Approximate values from a learned model for real and hypothetical materials (not simulated directly):

We ran ML-r2SCAN on the cubic Fr3GaF6(331) surface (Fm-3m) and found that its surface energy per unit area is 0.24 J m-2.

When monoclinic Lu4As4CN7 (C2) is calculated with ML-r2SCAN, the incompressibility is 71 GPa.

When BiPd2O4 (I41/a) is calculated with ML-r2SCAN, the intraband plasma frequency is 2.29 eV.

When the O vacancy in orthorhombic LaTh2ON3 (Pnma) is calculated with ML-HSE06 (remark: further charges may be stable), the (+1/0) CTL above the VBM is 1.79 eV.

We ran ML-r2SCAN on orthorhombic MnGaAl (Cmcm) and found that its intraband plasma frequency is 3.21 eV.

We ran ML-r2SCAN on SrCaPtGa (Amm2) and found that its shear modulus μ is 19.2 GPa.

We ran ML-HSE06 on CaSe3O9 (C2) and found that its estimated electronic band gap is 4.69 eV.

We ran ML-r2SCAN with HSE06 band edges on V3B2 on a Cd2SeTe (001) substrate (remark: this method failed a lab check) and found that its barrier height ΦBn is -0.06 eV.

When rhombohedral Na6CoBr8 (R-3m) is calculated with ML-r2SCAN+U, the estimated electronic band gap is 3.04 eV.

When Fe replacing K in triclinic KNa5AlAs3 (P-1) (growth conditions most conducive to defect formation) is calculated with ML-r2SCAN with HSE06 band edges (remark: further charges may be stable), the formation energy ΔEf with the Fermi level at the center of the bandgap is 1.61 eV.

When Mn and Sb on each other's sites in orthorhombic MnSb2S4 (Pnma) (charge: 0) is calculated with ML-r2SCAN, the energy required to interchange two atoms on nearby lattice sites is 0.81 eV.

When an amorphous SiO2–HfO2 dielectric stack incorporating a layer of Pr–Sr–O with cation fractions of 75% Pr and 25% Sr is calculated with ML-r2SCAN (remark: a learned potential made the glass; this method failed a lab check; the HfO2 is largely crystalline), the change in threshold voltage is -0.798 V.

We ran ML-r2SCAN+rVV10 with HSE06 band edges on lead iodide monolayer in contact with niobium diselenide (remark: this method failed a lab check) and found that its barrier height ΦBn is 1.51 eV.

When S replacing As in monoclinic Ba3Si2As4 (C2/c) is calculated with ML-DD-RSH-CAM (remark: further charges may be stable), the (+1/0) CTL above the VBM is 1.42 eV.

When orthorhombic LaZrNi (C222) is calculated with ML-r2SCAN (remark: without LO-TO splitting), the top zone-centre optical mode is 185 cm^-1.

We ran ML-r2SCAN on monoclinic Sc6Ge (C2/m) and found that its r2SCAN plasma frequency is 1.61 eV.